# Surrogate-model predictions for known or invented materials (not calculations)

Q: What does ML-r2SCAN meta-GGA give for TiNi on Ga2AsSb(001)?
A: The interface energy is 0.3 J/m².

Task: estimate the ML-r²SCAN+rVV10 result for C$_{10}$H$_{6}$BrAuO$_{2}$ [P$\bar{1}$, #2].
Answer: hole mass 4 m_e

Task: estimate the ML-r2SCAN meta-GGA result for AuCu on AlGaN$_{2}$(000$\bar{1}$).
Answer: interface energy 1.9 J/m²

Task: estimate the ML-r2SCAN meta-GGA result for HgGa$_{2}$SiAs$_{4}$ [I$\bar{4}$2m, #121].
Answer: electronic permittivity by r2SCAN 13

Q: What does an ML model of a dielectric-dependent hybrid + spin-orbit coupling give for PbTiO3/LaAl0.5Sc0.5O3 on SrTiO3(001) (remark: this method failed a lab check)?
A: The electron barrier from the first layer into the second is 2.8 eV.

Q: What does ML-r²SCAN+rVV10 with HSE06 band edges give for 1L-ZrNCl on a PdTe$_{2}$ electrode (remark: this method failed a lab check)?
A: The electron barrier is 0.3 eV.

Task: estimate the ML-r²SCAN+U result for TaSiNi$_{4}$MoO$_{11}$ [P$\bar{3}$, #147].
Answer: mean electron effective mass 5 m_e

Task: estimate the ML-r2SCAN meta-GGA result for Hf$_{7}$Ni$_{2}$SnGeO$_{20}$ [P2$_{1}$, #4].
Answer: mean lattice thermal conductivity with one isotope of each element at 300 K by the Boltzmann equation in r2SCAN 4 W/(m K)